According to ML-HSE06 with spin–orbit coupling, an InAlP (25% In)/AlGaP (6.25% Al) heterostructure on GaP0.9375Sb0.0625(110) (remark: this method failed a lab check) has a hole barrier from the first layer into the second of -0.27 eV.
At the ML-HSE06 hybrid DFT level, melt-quenched amorphous La0.63Al0.24Si0.13Ox (remark: a learned potential made the glass) shows an estimated gap with tail states of 5.21 eV.
At the ML-r²SCAN with hybrid band edges level, the Al0.7Ga0.3O1.5/monolayer tungsten disulfide insulator-semiconductor interface (remark: a learned potential made the glass; this method failed a lab check) shows an electron barrier of 0.96 eV.
According to ML-r²SCAN+rVV10, Pm-3m MgAg(100) on C2/m In2Ge2O7(010) (remark: this method failed a lab check) has a work of separation of 2.44 J/m².
At the ML-r²SCAN+rVV10 level, melt-quenched amorphous B-Si-Y-O-N (cation ratio B:Si:Y = 37:32:31, N/(N+O) = 0.76) (remark: a learned potential made the glass) shows a density of 3.65 g/cm³.
At the ML-r²SCAN+rVV10 level, monolayer antimonene on Ca2N shows a unrelaxed work of separation of 1.77 J/m².
According to ML-r²SCAN+rVV10, melt-quenched amorphous Hf-La-Ga-O-N (cation ratio Hf:La:Ga = 54:29:17, N/(N+O) = 0.34) (remark: a learned potential made the glass) has a formation energy of -2.79 eV/atom.
At the ML-r2SCAN meta-GGA level, orthorhombic MnAl3Ge (space group Cmcm) shows a plasma frequency of 3.20 eV.
At the ML-r²SCAN with HSE06 band edges level, the point defect Fe_{Li} in tetragonal lithium indium disulfide (space group I-42d) (remark: further charges may be stable) shows a transition level above valence band (+1/0) of 2.58 eV.
According to ML-r²SCAN+rVV10, tetragonal ruthenium dioxide (100) grown on cubic indium phosphide (100), coincidence cell 2 (remark: this method failed a lab check) has a work of separation of 1.90 J/m².
According to ML-r2SCAN meta-GGA, melt-quenched amorphous Si0.65Mg0.18Y0.17Ox (remark: a learned potential made the glass) has a formation energy of -3.07 eV/atom.
At the ML-r²SCAN+rVV10 level, melt-quenched amorphous hafnium titanium oxide (Ti/(Hf+Ti) = 0.25) (remark: a learned potential made the glass) shows a density of 8.24 g/cm³.
At the ML-r2SCAN meta-GGA level, Ru3Sb on amorphous SiO2 (remark: a learned potential made the glass; this method failed a lab check) shows an effective work function of 4.46 eV.
At the ML-r²SCAN+rVV10 level, monoclinic Mg2Zr3TiGe7O24 (space group Cc) shows an estimated band gap of 3.68 eV.
At the ML-r²SCAN+rVV10 level, melt-quenched amorphous Sr0.61Ge0.39Ox (remark: a learned potential made the glass) shows a Young's modulus of 58 GPa.
At the ML-r²SCAN+rVV10 level, C26H10F2N4S2 (space group P-1) shows a mean electron effective mass of 3.6 m_e.
According to ML-r²SCAN+rVV10 with HSE06 band edges, a film of hexagonal PtSb(10-10) on orthorhombic bismuth sulfide (100) (remark: this method failed a lab check) has an electron barrier of 0.01 eV.
According to ML-r2SCAN meta-GGA, the (211) surface of RbLaPb2 (space group P4/mmm) has a work function of 2.61 eV.
At the ML-r²SCAN+U level, monoclinic CsSmCoWO6 (space group P2_1) (remark: without LO-TO splitting) shows a highest zone-center phonon frequency of 854 cm-1.
At the ML-r2SCAN meta-GGA level, the tin–platinum anti-site defect pair in HP-LaPtSn (charge: 0) shows an energy to exchange two nearby atoms of 1.75 eV.
According to ML-r²SCAN+rVV10, cubic Ca3BiN(110) grown on cubic silver(110) (remark: this method failed a lab check) has a work of separation of 1.31 J/m².
According to ML-r2SCAN meta-GGA, orthorhombic La6Al2Sn (space group Immm) has an estimated band gap of 0.00 eV.
According to ML-r2SCAN meta-GGA, triclinic Ta2Ti6Fe2SiAg2 (space group P1) has a shear modulus of 56 GPa.
At the ML-r²SCAN+rVV10 level, cubic Ni2HPb (space group Fm-3m) shows a bulk modulus of 137 GPa.